Surrogate-model predictions

1. Pd(001) on WB(110) (α-MoB structure): ML-predicted r2SCAN+rVV10 (remark: this method has passed no lab check, and failed one on pairs that react) work of separation 4.1 J/m²